## MgZnS2 [Cm], Mg and Zn on each other's sites, charge: 0
ML-r2SCAN+rVV10 results
formation energy of a close antisite pair: -0.05 eV

## Pb(TeO3)2 [P21/c], Pb and Te on each other's sites, charge: 0
ML-DFT (r2SCAN) results
formation energy of a close antisite pair: 1.39 eV

## orthorhombic Fe1 In2 Y1 [#63], In–Fe antisite pair, charge: 0
ML-DFT (r2SCAN) results
formation energy of a close antisite pair: 0.80 eV

## tetragonal Co1 La2 Ra1 S5 [#140], Ra–La antisite pair, charge: 0
ML-DFT (r2SCAN) results
formation energy of a close antisite pair: 1.23 eV

## cubic Mg1 O3 Te1 [#221], Mg–Te antisite pair, charge: 0
ML-r2SCAN+U results
formation energy of a close antisite pair: 1.93 eV

## tetragonal P1 Pd5 Sn1 [#123], Sn–Pd antisite pair, charge: 0
ML-DFT (r2SCAN) results
formation energy of a close antisite pair: 2.16 eV

## Ag2VO2(PO4) [P-1], P and V on each other's sites, charge: 0
ML-DFT (r2SCAN) results
formation energy of a close antisite pair: 1.82 eV

## rhombohedral C4 Pa1 Th3 [#166], C–Pa antisite pair, charge: 0
ML-DFT (r2SCAN) results
formation energy of a close antisite pair: 8.08 eV

## tetragonal Li1 Pt1 Sb1 [#131], Pt–Sb antisite pair, charge: 0
ML-DFT (r2SCAN) results
formation energy of a close antisite pair: 2.34 eV

## Ba3Ni2O5 [P2221], Ni and Ba on each other's sites, charge: 0
ML-DFT (r2SCAN) results
formation energy of a close antisite pair: 3.49 eV

## cubic P1 Sc1 [#198], Sc–P antisite pair, charge: 0
ML-DFT (r2SCAN) results
formation energy of a close antisite pair: 6.62 eV

## hexagonal B8 Np2 Pu1 Sm1 [#191], Pu–Np antisite pair, charge: 0
ML-DFT (r2SCAN) results
formation energy of a close antisite pair: 0.20 eV

## orthorhombic Ga1 In1 Mg1 N2 Ti10 [#38], In–Ti antisite pair, charge: 0
ML-DFT (r2SCAN) results
formation energy of a close antisite pair: 1.55 eV

## orthorhombic ordered MgTe$_{0.5}$S$_{0.5}$ [#62], Mg–Te antisite pair, charge: 0
ML-DFT (r2SCAN) results
formation energy of a close antisite pair: 5.81 eV

## orthorhombic Ru4 Sb4 Sc1 Zr10 [#68], Ru–Sb antisite pair, charge: 0
ML-DFT (r2SCAN) results
formation energy of a close antisite pair: 1.57 eV

## cubic Cu2 Sb1 Sc1 [#225], Cu–Sb antisite pair, charge: 0
ML-DFT (r2SCAN) results
formation energy of a close antisite pair: 1.59 eV

## orthorhombic CrAs, Cr–As antisite pair, charge: 0
ML-DFT (r2SCAN) results
formation energy of a close antisite pair: 4.07 eV

## tetragonal Al1 Ti2 [#139], Al–Ti antisite pair, charge: 0
ML-DFT (r2SCAN) results
formation energy of a close antisite pair: 0.76 eV

## tetragonal Cr3 Ge6 La1 Pa3 [#139], Cr–Ge antisite pair, charge: 0
ML-DFT (r2SCAN) results
formation energy of a close antisite pair: 1.52 eV

## rhombohedral Bi1 Mn2 O6 Sc1 [#146], Bi–Sc antisite pair, charge: 0
ML-r2SCAN+U results
formation energy of a close antisite pair: 0.94 eV

## monoclinic As7 O2 [#14], As–O antisite pair, charge: 0
ML-DFT (r2SCAN) results
formation energy of a close antisite pair: 1.87 eV

## trigonal Cs2 F6 Tc1 [#164], Tc–Cs antisite pair, charge: 0
ML-DFT (r2SCAN) results
formation energy of a close antisite pair: 6.11 eV

## monoclinic P2 S1 Sc6 Se3 [#12], S–Se antisite pair, charge: 0
ML-r2SCAN+rVV10 results
formation energy of a close antisite pair: 0.00 eV

## rhombohedral B4 Mg2 V1 [#166], V–B antisite pair, charge: 0
ML-DFT (r2SCAN) results
formation energy of a close antisite pair: 4.23 eV